Surrogate-model predictions

1. cubic barium zirconate (100) on an orthorhombic iron diselenide (001) substrate: surrogate r2SCAN+rVV10 ideal work of separation 0.73 J/m²